| crystal | space group | theory | highest polar longitudinal optical phonon frequency [cm-1] |
|---|---|---|---|
| CuK6Si2O8 | P-1, No. 2 | ML-DFT-r2SCAN | 997 |
| Ca2SrBa3Se3S3 | C2/m, No. 12 | ML-r2SCAN+rVV10 and r2SCAN | 278 |
| Sr3As2 | C2/m | ML-r2SCAN+rVV10 and r2SCAN | 199 |
| C3F5LiO2 | P2_1/c, No. 14 | ML-r2SCAN and r2SCAN+rVV10 | 1635 |
| BaGa4Sb2O12 | I4/m | ML-DFT-r2SCAN | 752 |
| SrDy2CuO5 | Pnma | ML-DFT-r2SCAN | 640 |
| Y2SeS2 | R-3m, No. 166 | ML-r2SCAN+rVV10 and r2SCAN | 340 |
| ordered Na1.5Li0.5SnP2O7 | P-1, No. 2 | ML-DFT-r2SCAN | 1229 |
| In2ZnSiAs4 | I-42m, No. 121 | ML-r2SCAN and r2SCAN+rVV10 | 397 |
| Co6Sr4O12Se | I-43m, No. 217 | ML-DFT-r2SCAN | 776 |
| VSb2O5 | Pnma, No. 62 | ML-r2SCAN+U and PBEsol+U | 985 |
| Li6CdGe3S10 | Cm | ML-DFT-r2SCAN | 488 |